Crystal; Symmetry; System; Functional; Remark; Result
Sb3AsS6; Cmc2_1; S interstitial, under the most favorable growth conditions for the defect; ML-r2SCAN+rVV10 with HSE06 band edges; further charges may be stable; formation energy with Fermi level in mid gap 0.69 eV
CdZn2S3; Cc; Ni atom occupying a Zn lattice site, under the most favorable growth conditions for the defect; ML-r2SCAN with HSE06 band edges; further charges may be stable; formation energy with Fermi level in mid gap 0.43 eV
Bi3InO6; R-3; Cl atom occupying an O lattice site, under the most favorable growth conditions for the defect; ML-r2SCAN with HSE06 band edges; further charges may be stable; formation energy with Fermi level in mid gap 1.45 eV
AgCd2AlTe4; I-42m; Dy atom occupying a Te lattice site, under the most favorable growth conditions for the defect; ML-r2SCAN+rVV10 with HSE06 band edges; further charges may be stable; formation energy with Fermi level in mid gap 3.72 eV
stannous telluride; Pnma; Se atom occupying a Sn lattice site, under the most favorable growth conditions for the defect; ML-r2SCAN+rVV10 with HSE06 band edges; further charges may be stable; formation energy with Fermi level in mid gap 1.44 eV
Cu5PW2Se8S4; P-42m; W interstitial, under the most favorable growth conditions for the defect; ML-r2SCAN+rVV10 with HSE06 band edges; further charges may be stable; formation energy with Fermi level in mid gap 5.76 eV
EuSnF7; P2_1; missing Eu atom, under the most favorable growth conditions for the defect; ML-r2SCAN with HSE06 band edges; further charges may be stable; formation energy with Fermi level in mid gap 3.02 eV
Rb3IrH6; Fm-3m; Pm atom occupying an Ir lattice site; an ML model of the study of a defect (r2SCAN, against HSE06's band edges); further charges may be stable; defect's formation energy in mid-gap, under the growth that favours it 2.84 eV
boron arsenate; P3_121; N atom occupying an O lattice site, under the most favorable growth conditions for the defect; ML-r2SCAN with HSE06 band edges; further charges may be stable; formation energy with Fermi level in mid gap 4.29 eV
ordered Ba1.5Sr1.5PN; P6_3/mmc; Ba-on-Sr antisite, under the most favorable growth conditions for the defect; ML-r2SCAN+rVV10 with HSE06 band edges; further charges may be stable; formation energy with Fermi level in mid gap 0.27 eV
ordered Mg0.8Zn0.2Se; R3m; N atom occupying a Se lattice site; an ML model of the study of a defect (r2SCAN+rVV10, against HSE06's band edges); further charges may be stable; defect's formation energy in mid-gap, under the growth that favours it 1.67 eV
Na3Tm2InSe6; C2/m; interstitial H, in the growth that favours it most; ML-r2SCAN+rVV10 with HSE06 band edges; further charges may be stable; formation energy with Fermi level in mid gap 1.57 eV
KLiTlBi; R3m; K vacancy, in the growth that favours it most; ML-r2SCAN+rVV10 with HSE06 band edges; further charges may be stable; formation energy with Fermi level in mid gap 0.16 eV
cadmium monosulfide; P6_3mc; Ag in an interstitial position; an ML model of the study of a defect (r2SCAN, against HSE06's band edges); further charges may be stable; defect's formation energy in mid-gap, under the growth that favours it 0.72 eV
MgMoO4; P2/c; Fe on Mo's site, in the growth that favours it most; ML-r2SCAN with HSE06 band edges; further charges may be stable; formation energy with Fermi level in mid gap 3.16 eV
Ag3BiSe4; P2_1/c; Bi-on-Se antisite, under the most favorable growth conditions for the defect; ML-r2SCAN+rVV10 with HSE06 band edges; further charges may be stable; formation energy with Fermi level in mid gap 1.21 eV